interface of β-Ga$_{1.5}$Al$_{0.5}$O$_3$ with β-Al$_{0.75}$In$_{0.5}$Ga$_{0.75}$O$_3$ on β-Al$_{0.25}$Ga$_{1.75}$O$_3$(010)
functional: an ML model of a dielectric-dependent hybrid+SOC
remark: this method failed a lab check
conduction band lineup (β-Al$_{0.75}$In$_{0.5}$Ga$_{0.75}$O$_3$ measured from β-Al$_{0.5}$Ga$_{1.5}$O$_3$): -0.6 eV

β-Al0.25In0.25Ga1.5O3/β-Al0.5In0.5GaO3 on β-In0.25Ga1.75O3(−201)
functional: an ML model of a dielectric-dependent hybrid+SOC
remark: this method failed a lab check
conduction band lineup (β-Al$_{0.5}$In$_{0.5}$GaO$_3$ measured from β-Al$_{0.25}$In$_{0.25}$Ga$_{1.5}$O$_3$): 0.1 eV

interface of Bi$_{0.5}$La$_{0.5}$ScO$_3$ with calcium zirconate on K$_{0.5}$Ag$_{0.5}$NbO$_3$(001)
functional: an ML model of a dielectric-dependent hybrid+SOC
remark: this method failed a lab check
conduction band lineup (CaZrO$_3$ measured from La$_{0.5}$Bi$_{0.5}$ScO$_3$): 1.1 eV

interface of Ba$_{0.5}$Ca$_{0.5}$Zr$_{0.75}$Sn$_{0.25}$O$_3$ with Y$_{0.5}$La$_{0.5}$LuO$_3$ on KTaO$_3$(001)
functional: an ML model of a dielectric-dependent hybrid+SOC
remark: this method failed a lab check
conduction band lineup (La$_{0.5}$Y$_{0.5}$LuO$_3$ measured from Ba$_{0.5}$Ca$_{0.5}$Zr$_{0.75}$Sn$_{0.25}$O$_3$): 1.6 eV